{"formula": "rhombohedral Ir4Ge3Te", "sg": "R3", "case": "(01-12) facet", "xc": "ML-r²SCAN", "S adsorption energy (r2SCAN) [eV]": -1.12}
{"formula": "rhombohedral GaF3 (01-12)/cubic Ge (100) heterointerface", "xc": "ML-r2SCAN+rVV10 with HSE06 band edges", "VBM of GaF3 relative to Ge [eV]": -6.59}
{"formula": "amorphous Sb13S26Se61", "xc": "ML-r2SCAN+D3", "remark": "a learned potential made the glass", "energy of formation per atom [eV atom⁻¹]": 0.03}
{"formula": "orthorhombic La3Ag3Al8", "sg": "Immm", "case": "(031) facet", "xc": "ML-r2SCAN+rVV10", "surface energy [J/m²]": 1.33}
{"formula": "amorphous Sb21P13Te66", "xc": "ML-r2SCAN+rVV10", "remark": "a learned potential made the glass", "mass density (ρ) [g/cc]": 5.57}
{"formula": "amorphous Ti62As38 oxynitride with 10% N", "xc": "ML-HSE06", "remark": "a learned potential made the glass", "estimated band gap including tail states [eV]": 3.40}
{"formula": "triclinic La5InS8", "sg": "P1", "xc": "ML-HSE06", "high-frequency dielectric constant": 7.14}
{"formula": "interface between Pt (111) and wurtzite-structured BeO (10−10)", "xc": "ML-r2SCAN+rVV10 with HSE06 band edges", "E_c − E_F at the interface [eV]": 6.16}
{"formula": "interface of Mg0.75Hg0.25S with ZnSe, strained to GaAs (001)", "xc": "ML-HSE06 + SOC", "remark": "this method failed a lab check", "CBM of ZnSe relative to Hg0.25Mg0.75S [eV]": 0.39}
{"formula": "monoclinic ZrSe4", "sg": "P21/m", "xc": "ML-HSE06", "estimated bandgap energy [eV]": 0.77}
{"formula": "P63/mmc TiSe(10-10) on I4/mmm Y2BiO2(103)", "xc": "ML-r2SCAN+rVV10", "remark": "this method failed a lab check", "interfacial work of separation [J/m²]": 0.92}
{"formula": "hexagonal LaYMg6IrAu2", "sg": "P63/mmc", "xc": "ML-r²SCAN", "estimated bandgap energy [eV]": 0.00}